Machine-learning estimates, not calculations

{"compound": "monoclinic hafnia", "system": "Hf vacancy paired with Fe at the Hf position", "method": "ML-hybrid DFT (HSE06)", "pair binding energy (> 0 is attractive) for neutral pair from neutral constituents [eV]": 0.49}
{"compound": "cubic boron nitride", "system": "Ge at the B position paired with F at the N position", "method": "ML-estimated hybrid DFT (HSE06)", "pair binding energy (> 0 is attractive) for F_N^2+ + Ge_B^+ → (F_N-Ge_B)^3+ [eV]": -1.59}
{"compound": "θ-aluminum oxide", "space_group": "C2/m", "system": "Y_i diffusion, +3 charge state", "method": "estimated DFT (r2SCAN)", "migration barrier [eV]": 1.38}
{"compound": "sinoite (disilicon dinitride oxide)", "system": "interstitial Fe atom paired with C at the O position", "method": "ML-estimated hybrid DFT (HSE06)", "remark": "shallow levels aren't counted", "acceptor level (-/0) above Ev [eV]": 3.84}
{"compound": "cubic gallium(III) arsenide", "system": "Lu at the Ga position paired with F at the As position", "method": "ML-predicted hybrid DFT (HSE06)", "pair binding energy (> 0 is attractive) for F_As^+ + Lu_Ga^0 → (F_As-Lu_Ga)^+ [eV]": 0.96}
{"compound": "ordered ferroelectric HZO", "space_group": "Pc", "system": "Cr_i diffusion, +3 charge state", "method": "ML-predicted DFT (r2SCAN)", "migration barrier [eV]": 2.6}
{"compound": "diamond cubic Si", "space_group": "Fd-3m", "system": "Zn on Si's site next to interstitial vanadium (V, which isn't a vacancy)", "method": "ML-estimated hybrid DFT (HSE06)", "pair binding energy (> 0 is attractive) for neutral pair from neutral constituents [eV]": 2.62}
{"compound": "monoclinic IGZO", "space_group": "P2/m", "system": "Sn at the Zn position paired with Si at the Ga position, chemically ordered alloy", "method": "ML-estimated hybrid DFT (HSE06)", "pair binding energy (> 0 is attractive) for Si_Ga^+ + Sn_Zn^+ → (Si_Ga-Sn_Zn)^2+ [eV]": -0.31}